orthorhombic CsKPb₂As₂ [#25] was studied in ML-r²SCAN+rVV10, where its G equals 11.0 GPa.

trigonal Ti₂NiPt [#156] was studied in ML-r²SCAN, where its G equals 53 GPa.

trigonal AuCaZn₂Pt₂ [#164] was studied in ML-r²SCAN, where its G equals 32.9 GPa.

tetragonal DyPtGe [#123] was studied in ML-r²SCAN, where its G equals 56 GPa.